Surrogate-model predictions

Formula  Space group  System  Functional  Remark  Result
diamond cubic Si  Fd-3m  vacancy of Si next to interstitial N  ML-estimated hybrid DFT (HSE06)  shallow levels aren't counted  transition level above valence band (0/-1) 0.78 eV
cubic ZnTe  -  B substitutional on Zn paired with a Ga substitutional on Zn  ML-hybrid DFT (HSE06)  -  binding energy (positive if they attract) (Fermi level at the conduction band's bottom) 0.23 eV
m-hafnium dioxide  -  P replacing Hf complexed with Li at an interstitial site (P_Hf–Li_i)  surrogate hybrid DFT (HSE06)  -  binding energy (positive if they attract) (between neutral defects) 2.56 eV
2H-tungsten disulphide  -  Be replacing W complexed with Nb replacing W (Be_W–Nb_W)  surrogate hybrid DFT (HSE06)  -  binding energy (positive if they attract) (Be_W(-2) + Nb_W(-1) → Be_W–Nb_W(-3)) -1.07 eV
hafnium orthosilicate (HfSiO4)  #141  Mn diffusing interstitially, zircon-type, neutral  ML-DFT (r2SCAN)  -  migration barrier 0.59 eV
monoclinic gallia  -  gallium divacancy (V_Ga–V_Ga)  ML-hybrid DFT (HSE06)  shallow levels aren't counted  transition level above valence band (-2/-3) 2.48 eV
gallium(III) phosphide (GaP)  #216  F diffusing interstitially, zinc-blende, +1 charge state  ML-predicted hybrid DFT (HSE06)  -  migration barrier 2.14 eV
TiO2  P42/mnm  vanadium migration by the interstitial mechanism, rutile, charge +3  surrogate hybrid DFT (HSE06)  -  migration barrier 1.06 eV